At the ML-r2SCAN+rVV10 level, a-Ni₀.₄₃H₀.₃N₀.₂₇ (density 2.236 g/cm³) (remark: a learned potential made the glass; the potential biases the coordination) shows a CN_avg of 4.9.
At the ML-r2SCAN+rVV10 level, a-Ti₀.₉₂O₀.₀₈ (density 2.122 g/cm³) (remark: a learned potential made the glass; the potential biases the coordination) shows a CN_avg of 9.2.
At the ML-r2SCAN meta-GGA level, amorphous Zr₀.₇Si₀.₁₈P₀.₁₂ alloy (remark: a learned potential made the glass) shows a CN_avg of 11.8.
According to ML-r2SCAN+rVV10, amorphous Sn₀.₅₆Al₀.₄₄ alloy (density 2.283 g/cm³) (remark: a learned potential made the glass; the potential biases the coordination) has a CN_avg of 4.3.
According to ML-r2SCAN+rVV10, amorphous Al17Te51S32 (remark: a learned potential made the glass) has a CN_avg of 2.8.
At the ML-r2SCAN+rVV10 level, a-Se₀.₄₇Ge₀.₂₅S₀.₁₇Te₀.₁₁ (remark: a learned potential made the glass) shows a CN_avg of 2.5.
At the ML-r2SCAN+rVV10 level, amorphous Ge40Si10Se50 (remark: a learned potential made the glass) shows a CN_avg of 3.0.
At the ML-r2SCAN meta-GGA level, amorphous Fe₀.₅₇P₀.₂₃Co₀.₂ alloy (remark: a learned potential made the glass) shows a CN_avg of 12.1.